Estimates for ideal, clean interfaces

Within ML-r2SCAN+rVV10, the rhombohedral Y2C(0001)/cubic PrN(100) interface (remark: this method failed a lab check: work of separation) is found to have a work of separation W_sep of 1.37 J/m2.
Within ML-r2SCAN+rVV10, the cubic CoGa(110)/cubic ThGe(100) interface is found to have a work of separation W_sep of 2.32 J/m2.